# Learned estimates of DFT results for real and hypothetical materials (not calculations)

ZnAl<sub>2</sub>GeN<sub>4</sub> (Pmn2<sub>1</sub>), neutral N vacancy, N-rich by ML-r2SCAN → defect formation energy 4.73 eV
MnNi2Pt6 (C2/m) by ML-r2SCAN → predicted bandgap 0.00 eV
non-crystalline Si–Al–O–N (38 at.% Si, 3.3 at.% Al, 14.1 at.% O and 44.6 at.% N) by ML-r2SCAN (remark: a learned potential made the glass) → low-frequency dielectric constant 7.8
(001) intermetallic RuAuZn surface (P4/nmm) by ML-r2SCAN → work function Φ 4.73 eV
Ti4InPt2 (Cmcm), (130) surface by ML-r2SCAN → E<sub>surf</sub> 1.68 J m-2
(100) MgAlZnPN<sub>4</sub> surface (Fdd2), from the bulk band edges by ML-r2SCAN → E<sub>vac</sub> − E<sub>VBM</sub> 5.56 eV
non-crystalline AlSbSe (atomic ratio Al:Sb:Se = 13:11:76) by ML-HSE06 (remark: a learned potential made the glass) → predicted gap without tail states 1.77 eV
YPt2Si2 (P4/nmm), (102) surface by ML-r2SCAN → E<sub>surf</sub> 1.45 J m-2
LaZn(111) (Pm-3m) on top of GaSe(0001) (P-6m2), coincidence cell 2 by ML-r²SCAN+rVV10 with HSE06 band edges (remark: this method failed a lab check) → n-type SBH 1.01 eV
monolayer PtTe2 on ZrTe2 by ML-r²SCAN+rVV10 → W<sub>ad</sub> (unrelaxed) 0.26 J m-2
BN (P6<sub>3</sub>mc), Si-on-B substitution by ML-r2SCAN (remark: further charges may be stable) → E(0/-) - E<sub>VBM</sub> 5.87 eV
non-crystalline Al–La–O–N (38.2 at.% Al, 3.3 at.% La, 50.9 at.% O and 7.6 at.% N) by ML-r2SCAN (remark: a learned potential made the glass) → low-frequency dielectric constant 10.3
TmAsTe (Pnma), (021) surface by ML-r2SCAN → energy of adsorption of CO (r²SCAN meta-GGA) -0.78 eV
non-crystalline Si–Y–Sc–O–N (23 at.% Si, 12.1 at.% Y, 3.9 at.% Sc, 42.7 at.% O and 18.3 at.% N) by ML-r2SCAN (remark: a learned potential made the glass) → predicted band gap including tail states 3.50 eV
non-crystalline Al<sub>34.8</sub>Bi<sub>5.2</sub>O<sub>60</sub> by ML-r²SCAN+rVV10 (remark: a learned potential made the glass) → Young modulus 136 GPa
HgPtSe3 (P21) by ML-r²SCAN+rVV10 → predicted bandgap 0.41 eV
TlAs (P4/nmm), (112) surface by ML-r2SCAN → work function Φ 4.08 eV
strontium calcium tungsten oxide Sr<sub>2</sub>CaWO<sub>6</sub> (P2<sub>1</sub>/c), H at an interstitial site by ML-r²SCAN with HSE06 band edges (remark: further charges may be stable) → E(+/0) - E<sub>VBM</sub> 3.87 eV
(100) ordered VW<sub>0.25</sub>Mo<sub>0.75</sub> surface (Pmmm) by ML-r2SCAN → work function Φ 4.70 eV
chromium molybdenum nitride CrMoN<sub>2</sub> (P2<sub>1</sub>/m) by ML-r2SCAN → ω<sub>p</sub> 2.07 eV
Cs<sub>5</sub>K<sub>2</sub>Na<sub>4</sub>CeTe<sub>7</sub> (R-3) by ML-r²SCAN+rVV10 → predicted bandgap 1.32 eV
barium tin oxide BaSn<sub>3</sub>O<sub>4</sub> (R3m) by ML-HSEsol → high-frequency dielectric constant ε<sub>∞</sub> 5.18
titanium germanide Ti<sub>3</sub>Ge<sub>2</sub> (P4/mbm), Ti_Ge–Ge_Ti double antisite, charge: 0 by ML-r2SCAN → site-exchange energy for two neighboring atoms 3.84 eV